Approximate values: calculated results with some random noise added.

The approximate r²SCAN value of the CBO (Si0.75Ge0.25 − Si) for the interface of Si0.75Ge0.25 grown on (001) silicon (remark: the alloy is an ordered stand-in) is about -0.05 eV.
For interstitial Zr diffusion in rhombohedral YOF (q = +2, unpaired electrons: 2) (remark: In r2SCAN the search met a form with two or more host atoms on other elements' sites, 4.4 eV under the path's top; If the spin changes on the way, to 0 unpaired electrons, the barrier in r2SCAN could be as low as 4.44 eV; If the spin changes on the way, to 0 unpaired electrons, the barrier in HSE06 could be as low as 4.43 eV), approximate r²SCAN gives the upper limit on E_mig for 3D diffusion as 5.4 eV.
For the trap level Et − Ev (0/+) of a defect pair of a substitutional Al impurity and a substitutional S impurity in diamond cubic Si, approximate HSE yields about 0.9 eV.
In the approximate r²SCAN description of Ge substituting for Ga or In at the In0.5Ga0.5P/GaAs(001) interface (impurity sheet density 1.56×10¹⁴ cm⁻²), the E_rel (Ga site, GaAs interior, main interface site = 0) is 0.07 eV.
The approximate r²SCAN data give the trap level Et − Ev (2+/4+) for a defect pair of a F substitutional on C and a P substitutional on C in 4H-SiC (P63mc) (remark: F_C–P_C(+4) may not be converged) as -0.3 eV.
The ΔE_seg (bulk Si → interface) obtained with approximate r²SCAN for substitutional In on Ge or Si sites at the Si0.5Ge0.5/Si(110) interface (impurity sheet density 0.6×10¹⁴ cm⁻²) (remark: the alloy is an ordered stand-in) is about -0.18 eV.
Entry for a defect pair of a Ca substitutional on Y and a N substitutional on O in cubic Y2O3 (Ia-3): approximate PBE0 binding energy Eb for (Ca_Y–N_O)^•• formed from Ca_Y′ + N_O^••• (isolated defects minus complex) = 1.41 eV.
The approximate HSE number for the binding energy Eb for (Al_Hf–Si_Hf)′ formed from Al_Hf′ + Si_Hf^× (isolated defects minus complex) of a defect pair of an Al substitutional on Hf and a Si substitutional on Hf in ordered Hf0.5Zr0.5O2 (Pc, ordered alloy structure) is about 0.85 eV.
[approximate r²SCAN] The ΔG_seg at grain boundaries for Te solute in Au at 700 K is about -0.5 eV.
The approximate r²SCAN functional places the migration barrier within the (0 0 1) plane for In migration by the vacancy mechanism in BeO (P63mc, wurtzite, on Be's site, paired with a vacancy of Be, charge -1) at 2.07 eV.
Approximate HSE | substitutional Sb on the As site at the In0.25Ga0.75As/GaAs(001) interface (impurity sheet density 1.56×10¹⁴ cm⁻²) | E_rel (As site, In0.25Ga0.75As interior, main interface site = 0) | about -0.07 eV
With the approximate r²SCAN functional, the barrier to long-range migration in three dimensions for interstitial Co diffusion in zinc-blende AlAs (q = +1, unpaired electrons: 2) works out to 0.2 eV.
At the approximate r2SCAN with HSE06 band edges level, the p-type barrier height for ZrGa deposited on ZnTe(001) (remark: this method failed its lab check) is 0.02 eV.
The unrelaxed W_sep obtained with approximate r²SCAN for ReTi/a-Al2O3 (remark: a learned potential made the glass) is about 3.47 J/m².
Note that the approximate r2SCAN+rVV10 work of separation per unit area for MnAs(10-10) (P63/mmc)/ZrSi2(010) (Cmcm) is about 2.55 J/m².
The entry for a defect pair of a substitutional Sb impurity and H in an interstitial position in diamond-cubic Ge records the approximate HSE binding energy Eb for neutral pair from neutral constituents (isolated defects minus complex) as about 0.96 eV.
Our approximate r²SCAN estimate of the E_seg (relative to bulk In0.5Ga0.5P) for Cd in place of Ga or In at the interface of In0.5Ga0.5P on GaAs(001) (1.56×10¹⁴ per cm²) is about -0.19 eV.
Next is a defect pair of a Si substitutional on Hf and a W substitutional on Hf in ordered Hf0.5Zr0.5O2 (Pc, ordered alloy structure), where approximate HSE puts the binding energy Eb for neutral pair from neutral constituents (isolated defects minus complex) at 0.77 eV.
